Neural-network predictions (not simulated directly).

Within ML-HSE06 + SOC, ZnTe/Zn0.75Cd0.25Se0.9375Te0.0625 on ZnTe(001) (remark: this method failed a lab check) is found to have a valence band offset of the first layer with respect to the second layer of 0.5 eV.
Within ML-DD-RSH-CAM, a Si antisite on the N site in tetragonal Mg1 N2 Si1 in I-42d (remark: further charges may be stable) is found to have a (+/0) level relative to the valence band maximum of 2.6 eV.